Q: What does ML-r²SCAN give for trigonal Zr2N [P-3m1]?
A: The square root of the mean-square Fermi velocity is 3.54 ×10⁵ m/s.

Task: estimate the ML-r²SCAN result for tetragonal HfZnGe [P4/nmm].
Answer: interband part of Im ε(ω) at a photon energy of 5 eV 12.2